A fitted model's guesses for real and hypothetical materials:

ML-r2SCAN+rVV10 run on silicon sodium oxide glass (Si0.96Na0.04O1.94) (remark: a learned potential made the glass) finished: volumetric mass density = 2.2 g/cc
ML-r2SCAN+rVV10 with HSE06 band edges run on P-3m1 La2O3(0001) on Imma Zn2SnO4(010) [spinel (110)], fit 2 finished: valence band offset of the film with respect to the substrate = -0.1 eV
ML-r2SCAN run on Ca2Lu4Mn3Ge12Rh9 in Amm2, Mn–Rh antisite pair, charge: 0 finished: site-exchange energy for two neighboring atoms = 0.3 eV
ML-r2SCAN run on (Ce,Ti)Ox-inserted amorphous SiO2/HfO2 (inserted cations: 75% Ce, 25% Ti) (remark: a learned potential made the glass; this method failed a lab check; the HfO2 is largely crystalline) finished: Vth change = -0.45 V
ML-r2SCAN with HSE06's shift run on S-As-Zr glass (14 at.% As and 5 at.% Zr, balance S) (remark: a learned potential made the glass; this method failed a lab check) finished: estimated E_Tauc = 2.1 eV
ML-r2SCAN with hybrid band edges run on a-GaScO3/gallium arsenide stack (remark: a learned potential made the glass; this method failed a lab check) finished: CBO (barrier for electrons) = 1.1 eV
ML-r2SCAN run on largely disordered Cd3Ca on amorphous HfSiO4 (remark: a learned potential made the glass) finished: unrelaxed Wad = 1.7 J m⁻²
ML-r2SCAN run on Tc-doped Ni at 600 K finished: GB segregation free energy = -0.2 eV
ML-r2SCAN run on a-HfSiO4 with a crystalline W3HfN4 metal gate (remark: a learned potential made the glass) finished: unrelaxed Wad = 0.9 J m⁻²
ML-r2SCAN run on YbB2OsRu6 in Cmcm, (010) surface plane finished: electron work function = 3.6 eV
ML-r2SCAN with HSE06 band edges run on RuAl2 in Fddd, H_i defect (remark: further charges may be stable) finished: transition level ε(0/1+) measured from the VBM = 0.6 eV
an ML model of a dielectric-dependent hybrid+SOC run on β-Al0.5In0.25Ga1.25O3–β-AlIn0.5Ga0.5O3 heterointerface, pseudomorphic on β-Ga2O3(010) (remark: this method failed a lab check) finished: valence band offset of the first layer with respect to the second layer = 0.1 eV
ML-HSE06 run on Te2SeO3 in Fdd2 finished: εs = 16
ML-r2SCAN run on Y4Ge3 in I-43d finished: ΔHf = -1.0 eV per atom
ML-r2SCAN run on YZrNbO6 in P2/c, V_Nb^{0} defect, Nb-rich finished: defect formation enthalpy ΔHf = 15.0 eV
ML-r2SCAN+rVV10 run on Ca4HoTe5 in I4/mmm, V_Te^{0} defect, Te-rich finished: defect formation enthalpy ΔHf = 4.4 eV
ML-r2SCAN+rVV10 run on RaHgSe2 in I4/mcm, (112) surface plane finished: ionisation energy = 5.1 eV
ML-r2SCAN with HSE06's shift run on strontium tantalum lanthanum oxide glass (Ta/(Sr+Ta+La) = 0.24, La/(Sr+Ta+La) = 0.06) (remark: a learned potential made the glass; this method failed a lab check) finished: estimated E_Tauc = 4.8 eV
ML-r2SCAN with HSE06's shift run on SiTaBON glass (20.1 at.% Si, 8 at.% Ta, 5.4 at.% B, 63.2 at.% O and 3.3 at.% N) (remark: a learned potential made the glass; this method failed a lab check) finished: estimated E_Tauc = 4.9 eV
ML-HSE06 run on Na2PbUTe4 in P2/m finished: high-frequency relative permittivity = 7.6
ML-r2SCAN+rVV10 run on Bi2NiSiS6 in P1, (1-10) surface finished: ionisation energy = 5.6 eV
ML-r2SCAN with HSE06 band edges run on OsB2 on H-terminated diamond(111) (remark: this method failed a lab check) finished: electron barrier height = 4.7 eV
an ML model of a calculation of effective masses (r2SCAN on HSE06's structure, without spin-orbit coupling) run on LuBi2As3O12 in P2_1/m finished: mean hole effective mass mh* = 2.6 m_0
an ML model of the study of adsorption in HSE06+D4 (starting from r2SCAN's structures) run on NbIr2Si2 in I4/mmm, (103) surface plane finished: ΔE_ads(OH) at the HSE06-D4 level = -1.3 eV